All values below are estimates from a machine-learned model of what the named method would give, not calculations or measurements. Some random noise has been added.

Entry for an extra Au atom between lattice sites at the boundary between Ge(111) and a film of Ti₂N (remark: an idealized interface): ML-estimated r2SCAN meta-GGA segregation energy per dopant atom = about -1.79 eV.
Note on Ag(111) in contact with rutile-structured GeO₂(101) across an interface containing F at a dose of 1.1e15 cm^-2 (remark: not checked against measurements): separation energy per unit area (after relaxation, impurity kept on the side that minimizes the energy) with ML-estimated r2SCAN meta-GGA is 1.4 J/m².
Q: What is the ML-estimated r2SCAN+rVV10 impurity-modified work of separation for CuPd(110)/tetragonal zirconia-structured HfO₂(101) with S at a dose of 8.9e14 cm^-2 between film and substrate (remark: this method failed a lab check: a work of adhesion's change between two substrates)? A: 0.39 J/m².
We report the ML-estimated r2SCAN meta-GGA bulk-to-interface segregation energy for Mg substituting for Ge at an interface site in the Lu₃Si₅/Ge(100) stack (remark: an idealized interface) as about -2.1 eV.
With ML-estimated r2SCAN meta-GGA, the relaxed film-substrate work of separation for Sn(100) on Mo₂N(101) with S at 1.00 monolayer coverage where the two meet (remark: not checked against measurements) is 0.5 J/m².
We report the ML-estimated r2SCAN meta-GGA segregation energy for S at an interstitial site placed at the alpha-FeSi₂-on-Si(100) interface (remark: an idealized interface) as -2.69 eV.
The table lists the ML-estimated r2SCAN meta-GGA segregation energy for the Ta₂AlC/Si(111) interface with interstitial vanadium (remark: an idealized interface) as -2.1 eV.
We report the ML-estimated r2SCAN meta-GGA solute segregation energy (energy with the dopant at its preferred interface site less that with it in the semiconductor) for the Al_Si substitutional defect at the interface that Si(100) forms with PdSn₃ (remark: an idealized interface) as -1.2 eV.
The table lists the ML-estimated HSE06 hybrid DFT complex binding energy (isolated defects minus complex) for neutral pair from neutral constituents for C on S's site next to Fe on W's site in 2H-WS2 (P63/mmc) as 1.0 eV.
For one N atom in an interstitial position in the interfacial region of Ag/Si(110) (remark: an idealized interface), ML-estimated r2SCAN meta-GGA gives the segregation energy (negative when the best interface site is more stable than a site inside the semiconductor) as -1.80 eV.
Here the separation energy per unit area (after relaxation, impurity kept on the side that minimizes the energy) for the interface between Ag(111) and CoSi₂(111) containing C at 4.7 atoms per nm² (remark: not checked against measurements) is given by ML-estimated r2SCAN meta-GGA as 1.10 J/m².
Here the E_b (energy released on pairing) for neutral defects for a Br–B defect pair (Br_{N}–Bᵢ) in h-boron nitride is given by ML-estimated HSE06 hybrid DFT as 5.4 eV.
